Properties predicted by machine learning for known or invented materials (not simulated directly).

## CaNiTa$_4$ (No. 51)
ML-r²SCAN results
visible light transmittance of a 10 nm film: 22.8 %

## V$_9$B$_{13}$Mo$_9$Rh (No. 8)
ML-r²SCAN results
visible light transmittance of a 10 nm film: 18.3 %

## Y$_2$AgO$_4$ (No. 115)
ML-r2SCAN+rVV10 results
visible light transmittance of a 10 nm film: 95 %

## Pd5CuAl2 (Pbam)
ML-r²SCAN results
visible light transmittance of a 10 nm film: 19.6 %

## Sc$_5$SnS$_4$ (No. 87)
ML-r²SCAN results
visible light transmittance of a 10 nm film: 41.2 %

## Pd5Te8 (P-3m1)
ML-r²SCAN results
visible light transmittance of a 10 nm film: 24.5 %

## LaVPd$_6$Au$_4$ (No. 14)
ML-r²SCAN results
visible light transmittance of a 10 nm film: 21.5 %

## Ba$_2$Zn$_3$SnSi$_4$ (No. 115)
ML-r²SCAN results
visible light transmittance of a 10 nm film: 19.1 %

## Mg$_2$AlAu (No. 38)
ML-r²SCAN results
visible light transmittance of a 10 nm film: 19.4 %

## PdSr (No. 191)
ML-r²SCAN results
visible light transmittance of a 10 nm film: 42.7 %

## Hf$_5$Ga$_3$ (No. 139)
ML-r²SCAN results
visible light transmittance of a 10 nm film: 30.4 %

## AcAgIn$_2$ (No. 166)
ML-r²SCAN results
visible light transmittance of a 10 nm film: 24.1 %

## Hf$_4$N$_2$AsS (No. 187)
ML-r²SCAN results
visible light transmittance of a 10 nm film: 25.6 %

## Pd$_5$Ru$_3$ (No. 65)
ML-r²SCAN results
visible light transmittance of a 10 nm film: 13.5 %

## ZrNbCP (No. 164)
ML-r²SCAN results
visible light transmittance of a 10 nm film: 25.9 %

## Sr$_2$Cu$_5$Ga$_5$ (No. 47)
ML-r²SCAN results
visible light transmittance of a 10 nm film: 25.0 %

## MoMnIrGe (No. 216)
ML-r²SCAN results
visible light transmittance of a 10 nm film: 14.5 %

## PrPdZn (No. 65)
ML-r²SCAN results
visible light transmittance of a 10 nm film: 34.6 %

## CaSn$_3$S$_4$ (No. 47)
ML-r²SCAN results
visible light transmittance of a 10 nm film: 27.5 %

## HfTiV$_4$ (No. 216)
ML-r²SCAN results
visible light transmittance of a 10 nm film: 13.0 %

## Zr$_5$Pt$_3$Rh (No. 139)
ML-r²SCAN results
visible light transmittance of a 10 nm film: 31.6 %

## Ba$_7$Al$_4$In$_{12}$CuI$_9$ (No. 164)
ML-r²SCAN results
visible light transmittance of a 10 nm film: 32.8 %

## Y3Cu3Ni4Au12O2 (C2)
ML-r²SCAN results
visible light transmittance of a 10 nm film: 26.6 %

## LaYNbS$_3$ (No. 36)
ML-r²SCAN results
visible light transmittance of a 10 nm film: 44.5 %

## CeAg7B2PO7 (P4/nmm)
ML-r²SCAN results
visible light transmittance of a 10 nm film: 60.5 %

## TiY$_3$Si$_8$ (No. 115)
ML-r²SCAN results
visible light transmittance of a 10 nm film: 20.9 %

## VPtS$_4$ (No. 8)
ML-r2SCAN+rVV10 results
visible light transmittance of a 10 nm film: 34.2 %

## Ta$_3$Ir$_4$Al (No. 123)
ML-r²SCAN results
visible light transmittance of a 10 nm film: 21.5 %

## Sc$_3$Ni$_8$In (No. 156)
ML-r²SCAN results
visible light transmittance of a 10 nm film: 23.2 %

## Sr6AuSe3As2 (C2/m)
ML-r²SCAN results
visible light transmittance of a 10 nm film: 71.1 %

## Ba$_2$PdP (No. 38)
ML-r²SCAN results
visible light transmittance of a 10 nm film: 38.4 %

## La$_4$Zn$_2$In (No. 166)
ML-r²SCAN results
visible light transmittance of a 10 nm film: 23.5 %